Estimates for ideal, clean interfaces

DyH2(111) (Fm-3m) grown on CoSi(111) (P213)
functional: ML-predicted r²SCAN+rVV10
interface separation energy: 3.1 J m-2